These notes report only estimates from a machine-learned model of what the named methods would give, not calculations or measurements. Some random noise has been added.

Turning to P substituting for Ge where Hf2Si (CuAl2 type) meets Ge(100) (remark: an idealized interface), the ML-DFT (r2SCAN) interface segregation energy (referenced to the dopant inside the semiconductor, negative if the best interface site attracts it) amounts to -1.7 eV.
The total binding energy obtained with ML-hybrid DFT (HSE06) for a vacancy whose nearest neighbours include three C and one Be in Ge (remark: all defects neutral) is 1.08 eV.
Modelling an interstitial Sc atom at the Ge(111) face beneath a layer of Sr (fcc) (remark: an idealized interface) with ML-DFT (r2SCAN), one finds that the minimum segregation energy (interface minus semiconductor interior, at the most favourable site) is -1.27 eV.
Result for an interface between a-AlO1.29N0.14 and Si(100) containing the Ti_i defect (remark: an idealized interface; a learned potential made the glass), ML-DFT (r2SCAN) level, interface segregation energy (referenced to the dopant inside the semiconductor, negative if the best interface site attracts it): 0.3 eV.
With the ML-hybrid DFT (HSE06) functional, the binding energy (neutral pair from neutral constituents, energy released on pairing) for a nearest-neighbor Cl<sub>i</sub>–Pd<sub>i</sub> pair in sinoite (disilicon dinitride oxide) works out to about 4.0 eV.
With ML-DFT (r2SCAN), the relaxed film-substrate work of separation for LaScO3(100) (orthorhombic perovskite structure) coated with Rh(001), with 6.6e14 atoms/cm² of Cl at the boundary (remark: not checked against measurements) is 0.45 J/m2.
Applied to an Au-for-Si substitution complexed with an O-for-C substitution in 3C-carborundum, ML-hybrid DFT (HSE06) gives the pair binding energy for neutral defects (positive if bound) as 3.3 eV.
As for Na_i–Ba_Ge in zincblende Si0.5Ge0.5 (an ordered alloy), the association energy for neutral pair from neutral constituents (positive = bound) with ML-hybrid DFT (HSE06) comes out at 2.2 eV.
The value we adopt for the ML-hybrid DFT (HSE06) association energy (neutral defects, energy released on pairing) of Na at an interstitial site neighboring a substitutional Ta atom in α-Ge is 0.8 eV.
Applied to Sb on Zn's site next to interstitial Mo in wurtzite ZnO (P63mc), ML-hybrid DFT (HSE06) gives the E_b for neutral defects (energy cost of separating the pair) as 2.13 eV.
